{"formula": "intermetallic Mn2Al3", "sg": "Immm", "xc": "ML-DFT-r2SCAN", "unscreened plasma energy of free electrons [eV]": 3.5}
{"formula": "sodium tin iridium oxide NaSn2IrO6", "sg": "P2_1/c", "xc": "ML-DFT-r2SCAN", "distance to the next valence band of its spin [eV]": 0.00}
{"formula": "Cs3NaRu2Te2", "sg": "Pm", "xc": "ML-r²SCAN+rVV10", "estimated least direct gap with spin-orbit coupling [eV]": 0.7}
{"formula": "barium zinc hafnium oxide BaZn2Hf2O7", "sg": "I4/mmm", "xc": "ML-DFT-r2SCAN", "vibrational free energy (298 K) [meV/atom]": 20}
{"formula": "Mg2Tl2Si2O7", "sg": "P-31m", "xc": "ML-DFT-r2SCAN", "elastic constant (C13) [GPa]": 36}
{"formula": "TaNi15Sb2Mo2P3", "sg": "Pmmn", "xc": "ML-DFT-r2SCAN", "lowest plasma frequency [eV]": 1.4}
{"formula": "Fe(110) [Im-3m] covered by Cu3Sn(100) [Pmmn]", "xc": "ML-r²SCAN+rVV10", "shortest distance across [Å]": 2.5}
{"formula": "ordered Cd0.5Hg0.5Ga2O4", "sg": "C2/m", "xc": "ML-DFT-r2SCAN", "estimated band gap with spin-orbit coupling [eV]": 1.4}
{"formula": "TaAgH3C3N7", "sg": "P-1", "xc": "ML-r²SCAN+rVV10 shifted to the HSE06 gap", "onset of direct absorption at 1 per μm [eV]": 2.9}
{"formula": "CsNi6SnB2O12", "sg": "Pnma", "xc": "ML-DFT-HSE06", "density [g/cm³]": 5.7}
{"formula": "intermetallic La3Cu2Zn9", "sg": "Immm", "xc": "ML-DFT-r2SCAN", "states at the Fermi level [per eV per atom]": 0.55}
{"formula": "Ga2Bi2Ag2S3Cl8", "sg": "P-62c", "xc": "ML-r²SCAN+rVV10", "vibrational free energy (200 K) [meV/atom]": -4}
{"formula": "CaP2S4", "sg": "R-3c", "xc": "ML-r²SCAN+rVV10 shifted to the HSE06 gap", "onset of direct absorption at 10 per μm [eV]": 3.3}
{"formula": "UNa2O2S2", "sg": "C2/m", "xc": "ML-r²SCAN shifted to the HSE06 gap + SOC", "direct absorption at 589 nm [per μm]": 0}
{"formula": "Ba3Ag7Ge7IrRh14", "sg": "P1", "xc": "ML-DFT-r2SCAN", "interband ε2 (5 eV)": 6.2}
{"formula": "germanium(II) iodide", "sg": "P-3m1", "xc": "ML-r²SCAN+rVV10 shifted to the HSE06 gap", "estimated onset above band gap [eV]": 0.18}